Surrogate-model predictions

Task: estimate the ML-estimated r2SCAN+rVV10 result for a hexagonal lithium niobite (0001)/rhombohedral boron subphosphide (01-12) junction.
Answer: interface separation energy 0.85 J/m²

Q: What does ML-estimated r2SCAN+rVV10 give for an orthorhombic chromium tetraboride (001)/trigonal dititanium oxide (0001) junction?
A: The interface separation energy is 5.36 J/m².